Machine-learning estimates for possibly hypothetical materials:

Formula; Symmetry; Theory; Average longitudinal optical (LO) phonon energy [meV]
SnTaO2N; I-4, #82; ML-DFT-r2SCAN; 55.3
lanthanum yttrium oxide; Pnma, #62; ML-DFT-r2SCAN; 59.5